Surrogate-model predictions

At the ML-r²SCAN+rVV10 level, the interface between Ca (111) and TiAl-ended Ti3AlN (111) (remark: this method has passed no lab check, and failed one on pairs that react) shows an ideal work of separation of 2.05 J m-2.
According to ML-r²SCAN+rVV10, YH2 (110) [Fm-3m]/Ta2Te3 (20-1) [C2/m] has an ideal work of separation of 1.24 J m-2.
According to ML-r²SCAN+rVV10, Ni5Ge3 (100) [C2]/AuSn (10-11) [P6_3/mmc] has an ideal work of separation of 2.4 J m-2.
At the ML-r²SCAN+rVV10 level, P4/mmm FePd(001) on Pa-3 SrN2O6(100) (remark: this method failed a lab check: work of separation) shows an ideal work of separation of 3.82 J m-2.
At the ML-r²SCAN+rVV10 level, HfO2 (210) [Pca2_1]/Ta2O5 (100) [C2/c] shows an ideal work of separation of 2.09 J m-2.
According to ML-r²SCAN+rVV10, KLuS2 (10-11) [R-3m]/Sm2O2Se (01-11) [P-3m1] has an ideal work of separation of 0.66 J m-2.
According to ML-r²SCAN+rVV10, PaIr3 (111) [Pm-3m]/SnNb2O6 (100) [C2/c] (remark: this method failed a lab check: work of separation) has an ideal work of separation of 2.24 J m-2.
At the ML-r²SCAN+rVV10 level, RbIO3 (11-20) [R3m]/CaCd2P2 (0001) [P-3m1] shows an ideal work of separation of 0.52 J m-2.
According to ML-r²SCAN+rVV10, LuIr2 (100) [Fd-3m]/CuAlTe2 (001) [I-42d] (remark: this method failed a lab check: work of separation) has an ideal work of separation of 2.22 J m-2.
According to ML-r²SCAN+rVV10, Pnma HfSi(210) on Pna21 ZnSiN2(010) (remark: this method failed a lab check: work of separation) has an ideal work of separation of 2.4 J m-2.
At the ML-r²SCAN+rVV10 level, PtSn (10-10) [P6_3/mmc]/Ba2Nb5O9 (001) [P4/mmm] shows an ideal work of separation of 1.3 J m-2.
According to ML-r²SCAN+rVV10, P4/nmm PaAs2(001) on F-43m InAs(100) (remark: this method failed a lab check: work of separation) has an ideal work of separation of 0.62 J m-2.
According to ML-r²SCAN+rVV10, InTe (110) [Fm-3m]/Ga2O3 (100) [C2/m] (remark: this method failed a lab check: work of separation) has an ideal work of separation of 0.43 J m-2.
According to ML-r²SCAN+rVV10, Cu (110) [Fm-3m]/NbN (10-10) [P-6m2] has an ideal work of separation of 2.16 J m-2.
According to ML-r²SCAN+rVV10, MoO2 (101) [P4_2/mnm]/Nb3B4 (001) [Immm] has an ideal work of separation of 3.54 J m-2.
At the ML-r²SCAN+rVV10 level, TiO2 (101) [I4_1/amd]/LiNbO2 (0001) [P6_3/mmc] shows an ideal work of separation of 1.14 J m-2.
According to ML-r²SCAN+rVV10, LaRu2 (100) [Fd-3m]/MgPd (100) [Pm-3m] has an ideal work of separation of 3.13 J m-2.
At the ML-r²SCAN+rVV10 level, Hf2Si (101) [I4/mcm]/Ga2Te5 (101) [I4/m] (remark: this method failed a lab check: work of separation) shows an ideal work of separation of 2.25 J m-2.
According to ML-r²SCAN+rVV10, Im-3m Cs(110) on I4/mmm Hf3Te2(001) has an ideal work of separation of 0.56 J m-2.
At the ML-r²SCAN+rVV10 level, HfTe3 (001) [P2_1/m]/PtP2 (100) [Pa-3] (remark: this method failed a lab check: work of separation) shows an ideal work of separation of 0.56 J m-2.
According to ML-r²SCAN+rVV10, Pm-3m Sc3InN(111) on R-3m PtTe(0001) has an ideal work of separation of 1.84 J m-2.
At the ML-r²SCAN+rVV10 level, YCrO3 (001) [Pnma]/AlSb (110) [F-43m] shows an ideal work of separation of 1.26 J m-2.
At the ML-r²SCAN+rVV10 level, P63/mmc Ta4AlC3(0001) on Pnma GeS(100) (remark: this method failed a lab check: work of separation) shows an ideal work of separation of 2.89 J m-2.
At the ML-r²SCAN+rVV10 level, Pm (0001) [P6_3/mmc]/AlN (10-10) [P6_3mc] (remark: this method failed a lab check: work of separation) shows an ideal work of separation of 2.27 J m-2.